Estimates, from a fitted model

ML-estimated optical dielectric constant:
C₃K = 2.8
Cu₂.₁Zn₀.₈₁₆Cd₀.₂₀₄Ge₀.₇₇Si₀.₂Se₄ = 8
Ba3ScRhO6 = 4.6
Si₀.₉₇Fe₀.₀₃O₂ = 2.3
Li₀.₃Ag₀.₇PS₃ = 5.7
HgS₄Sb₂ = 9
MnBi₀.₃₂As₁.₆₈Se₄ = 13
Ba₀.₄Sr₀.₆O = 3.6
Sn0.08Ge3.92P2.65 (space group R-3m) = 18
AsI₂.₆H₀.₄ = 6.8
CeKO₂ (space group I4₁/amd, No. 141) = 3.5
Bi₂Te₂.₂₅O₀.₇₅ = 28
TlGaSe₀.₂S₁.₈ = 6.4
Sr0.05Ba0.95O = 3.8
S₄Sr₃Tl₂ = 5.6
Eu2ZnTe4 = 10